Estimates for ideal, clean interfaces

I4/mcm Ir3Si(101) on R-3c AlF3(01-12)
functional: surrogate r²SCAN+rVV10
remark: this method failed a lab check: work of separation
work of separation: 0.4 J/m²

film of AgAlS2(101) on rhombohedral BaTiO3(11-20)
functional: surrogate r²SCAN+rVV10
work of separation: 1.09 J/m²

film of LaTe(100) on cubic TaN(100)
functional: surrogate r²SCAN+rVV10
work of separation: 1.24 J/m²

film of La3TaO7(100) on CaGeN2(001)
functional: surrogate r²SCAN+rVV10
work of separation: 1.25 J/m²

film of Co2FeAl(111) on LiZnN(110)
functional: surrogate r²SCAN+rVV10
remark: this method failed a lab check: work of separation
work of separation: 3.01 J/m²

film of RbF(100) on UO3(110)
functional: surrogate r²SCAN+rVV10
work of separation: 0.65 J/m²

film of TiSb2(101) on Ni3Sn4(100)
functional: surrogate r²SCAN+rVV10
work of separation: 2.36 J/m²

film of Ta2N(10-10) on TlBiS2(01-12)
functional: surrogate r²SCAN+rVV10
remark: this method failed a lab check: work of separation
work of separation: 2.15 J/m²

film of PtCoO2(0001) on LaInO3(001)
functional: surrogate r²SCAN+rVV10
remark: this method failed a lab check: work of separation
work of separation: 3.15 J/m²

film of Nb3Pt(110) on MnSb(10-10)
functional: surrogate r²SCAN+rVV10
work of separation: 3.1 J/m²

film of As2Te3(100) on NdOCl(001)
functional: surrogate r²SCAN+rVV10
work of separation: 0.21 J/m²

Cr(110)/PtSi(111)
functional: surrogate r²SCAN+rVV10
remark: this method has passed no lab check, and failed one on pairs that react
work of separation: 3.43 J/m²

film of VB(111) on NbGe2(10-10)
functional: surrogate r²SCAN+rVV10
work of separation: 3.86 J/m²

film of Pd4Se(110) on W2B(001)
functional: surrogate r²SCAN+rVV10
work of separation: 5.08 J/m²

film of Mo3Ga(110) on Au(111)
functional: surrogate r²SCAN+rVV10
work of separation: 3.65 J/m²

film of HgIn(11-20) on PrMg(100)
functional: surrogate r²SCAN+rVV10
work of separation: 2.2 J/m²

NiAl(110)/corundum-structured Al2O3(0001)
functional: surrogate r²SCAN+rVV10
remark: this method failed a lab check: a work of adhesion's change between two substrates
work of separation: 1.34 J/m²

film of Ru(0001) on Sc2C(10-10)
functional: surrogate r²SCAN+rVV10
work of separation: 3.25 J/m²

film of V2C(110) on Co2Si(001)
functional: surrogate r²SCAN+rVV10
work of separation: 5.58 J/m²

film of Fe(100) on MnSb(10-10)
functional: surrogate r²SCAN+rVV10
work of separation: 2.68 J/m²

film of Ni3N(0001) on InSe(0001) [P6_3/mmc]
functional: surrogate r²SCAN+rVV10
remark: this method failed a lab check: work of separation
work of separation: 1.23 J/m²

Pnma LaAsTe(001) on F-43m ZnS(110)
functional: surrogate r²SCAN+rVV10
work of separation: 0.62 J/m²

Pmmn TaNi3(010) on Cmcm CaTi2O4(010)
functional: surrogate r²SCAN+rVV10
work of separation: 2.94 J/m²

film of Cu(100) on TaRu(110)
functional: surrogate r²SCAN+rVV10
work of separation: 3.9 J/m²

film of α-W(111) on TmIn3(111)
functional: surrogate r²SCAN+rVV10
work of separation: 3.01 J/m²

film of ScSe(100) on Pt2Si(112)
functional: surrogate r²SCAN+rVV10
work of separation: 2.22 J/m²

film of HfB2(10-11) on cubic La(110)
functional: surrogate r²SCAN+rVV10
work of separation: 2.87 J/m²

film of SnO2(100) on ε-GaSe(0001)
functional: surrogate r²SCAN+rVV10
work of separation: 0.33 J/m²

film of SrNbO3(010) on SrGa4(112)
functional: surrogate r²SCAN+rVV10
work of separation: 1.46 J/m²

P6422 TaSi2(0001) on P6/mmm YCo5(11-21)
functional: surrogate r²SCAN+rVV10
work of separation: 4.39 J/m²

film of VH2(111) on SnSe(100) [Pnma]
functional: surrogate r²SCAN+rVV10
remark: this method failed a lab check: work of separation
work of separation: 0.53 J/m²

film of SrTiO3(110) on LiF(100)
functional: surrogate r²SCAN+rVV10
work of separation: 0.4 J/m²